amorphous Zr61Ta31Si8 oxide
functional: ML-r²SCAN+rVV10
remark: a learned potential made the glass
dens.: 6.11 g/cm³

amorphous Fe62Ti26Co12
functional: ML-r2SCAN
remark: a learned potential made the glass
dens.: 6.95 g/cm³

amorphous 33.3Y2O3·55.1TiO2·11.6B2O3
functional: ML-r²SCAN+rVV10
remark: a learned potential made the glass
dens.: 4.41 g/cm³

amorphous (SiO2)0.658(Nb2O5)0.208(B2O3)0.134
functional: ML-r²SCAN+rVV10
remark: a learned potential made the glass
dens.: 2.83 g/cm³

amorphous Al35Te27Si23Mg15 oxide
functional: ML-r²SCAN+rVV10
remark: a learned potential made the glass
dens.: 3.76 g/cm³

amorphous Zr56Ti16Si28 (at.%)
functional: ML-r2SCAN
remark: a learned potential made the glass
dens.: 5.64 g/cm³

amorphous Mg49Pb36Mo15 (at.%)
functional: ML-r2SCAN
remark: a learned potential made the glass
dens.: 6.47 g/cm³

amorphous Si0.89Al0.11O1.03N0.61
functional: ML-r²SCAN+rVV10
remark: a learned potential made the glass
dens.: 2.67 g/cm³

amorphous Sn81Ge15Sb4 oxide
functional: ML-r²SCAN+rVV10
remark: a learned potential made the glass
dens.: 6.24 g/cm³

amorphous W37Hf10Ge35Se18 (at.%)
functional: ML-r²SCAN+rVV10
remark: a learned potential made the glass
dens.: 11.11 g/cm³

amorphous BaO–Lu2O3 (95.8 mol% BaO, 4.2 mol% Lu2O3)
functional: ML-r²SCAN+rVV10
remark: a learned potential made the glass
dens.: 5.69 g/cm³

amorphous In20Te57S23 (at.%)
functional: ML-r²SCAN+rVV10
remark: a learned potential made the glass
dens.: 5.31 g/cm³